crystal, space group, system, method, remark, (0/-) charge transition level above the VBM [eV]
Y₂SeS₂, Immm, native Se interstitial (Seᵢ), ML-r²SCAN with HSE06 band edges, further charges may be stable, 2.38
Ca₁₁InP₉, Iba2, Fe dopant on an In site (Fe_In), ML-hybrid DFT (HSE06), further charges may be stable, 0.75